Estimated by a model fitted to DFT

[ML-estimated r²SCAN+rVV10] Cu(110) [Fm-3m] grown on TiNiSn(110) [F-43m] (remark: this method failed a lab check: work of separation): work of separation = 2.93 J m-2
[ML-estimated r²SCAN+rVV10] Zr2Ni(211) [I4/mcm] grown on BaH2(001) [Pnma] (remark: this method failed a lab check: work of separation): work of separation = 1.5 J m-2
[ML-estimated r²SCAN+rVV10] VTc(111) [Pm-3m] grown on AgAlTe2(110) [I-42d] (remark: this method failed a lab check: work of separation): work of separation = 2.45 J m-2
[ML-estimated r²SCAN+rVV10] Ti(10-10) [P6_3/mmc] grown on KDyS2(10-11) [R-3m] (remark: this method failed a lab check: work of separation): work of separation = 1.52 J m-2
[ML-estimated r²SCAN+rVV10] LaMg(110) [Pm-3m] grown on Nb(100) [Im-3m]: work of separation = 2.69 J m-2
[ML-estimated r²SCAN+rVV10] SrP(10-10) [P-62m] grown on AgBr(110) [Fm-3m]: work of separation = 1.28 J m-2
[ML-estimated r²SCAN+rVV10] KNdTe2(0001) [R-3m] grown on CdTe(111)A [F-43m]: work of separation = 0.4 J m-2
[ML-estimated r²SCAN+rVV10] LaSn3(110) [Pm-3m] grown on HfIr3(111) [Pm-3m]: work of separation = 2.97 J m-2